Machine-learning estimates, not calculations

1. HfO2 (Pca21), In on Hf's site next to interstitial vanadium (V, which isn't a vacancy): surrogate DFT-HSE06 (remark: shallow levels aren't counted) (-2/-3) thermodynamic transition level below the conduction band edge 0.57 eV
2. diamond cubic Si (Fd-3m), Br on Si's site next to interstitial Fe: surrogate DFT-HSE06 (remark: shallow levels aren't counted) (+2/+1) thermodynamic transition level below the conduction band edge 0.75 eV
3. wurtzite GaN (P63mc), interstitial Li next to interstitial N: surrogate DFT-HSE06 (remark: shallow levels aren't counted) (+1/0) thermodynamic transition level below the conduction band edge 1.48 eV